Formula & Symmetry & Method & Remark & Result \\
\hline
WMo3Te6Se2 & P-6m2 & ML-r2SCAN+rVV10 & without LO-TO splitting & highest zone-center phonon frequency 316 cm⁻¹ \\
Ir(001) on TiO2-terminated SrTiO₃(001) & - & ML-r2SCAN+rVV10 with HSE06 band edges & - & electron barrier 0.7 eV \\